Rough figures, taken from calculations and perturbed at random

TiC in Fm-3m, Ag_Ti bound to a nearest-neighbour Ti vacancy, rock-salt by approximate r2SCAN (remark: The search reached its limit of time before it had tried every likely hop, so a lower path is likelier than usual; The C atoms round a vacancy of Ti can bond to each other in many ways, of which a search meets only some) -> rate-limiting migration barrier (in all three dimensions) 5.39 eV
rock-salt MgO, substitutional Cu on the Mg sublattice diffusing with a Mg vacancy [-2], unpaired electrons: 1 by approximate HSE06 (remark: The lowest form has the vacancy as far from the guest as the definition allows, so they may repel, and be kept together only by the definition) -> hopping barrier for long-range diffusion (in all three dimensions) 2.12 eV
WSe2, interstitially diffusing Zn, q = 0, bulk 2H by approximate r2SCAN -> hopping barrier for long-range diffusion (within the (0 0 1) plane) 1.3 eV
4H-SiC, Fe_int carrying total charge 0, unpaired electrons: 2 by approximate r2SCAN -> kinetic barrier to long-range diffusion (within the (0 0 1) plane) 2.43 eV
GeO2, Na in interstitial configuration [+1], α-quartz by approximate r2SCAN (remark: 1 of the search's elastic bands or relaxations gave no result, which could hide a lower path) -> energy barrier for diffusion (excluding formation) (along [0 0 1]) 0.06 eV
cuprite Cu2O, 0 state of interstitial Ge atoms by approximate r2SCAN (remark: The lowest form's or the saddle's largest moves, in the smaller cell and then in HSE06, add up to over 0.8 Å, so HSE06's value is less sure) -> migration enthalpy (in all three dimensions) 1.11 eV